# Properties predicted by machine learning for real and hypothetical materials (not calculations)

ML-r²SCAN run on TaAl2Tc2 [I4/mmm], (102) surface plane finished: electron work function = 4.4 eV
ML-r²SCAN run on amorphous SiO2/HfO2 with an oxide layer of 75% Te and 25% Sc (remark: a learned potential made the glass; this method failed a lab check; the HfO2 is largely crystalline) finished: shift in threshold voltage = -0.70 V
ML-r²SCAN+rVV10 run on Sb(0001) on InTaO4(−111) (wolframite structure) (remark: this method failed a lab check) finished: W_sep = 0.4 J m⁻²
ML-r²SCAN run on ScRh4B4 [P42/nmc] finished: plasma energy ħω_p = 3.8 eV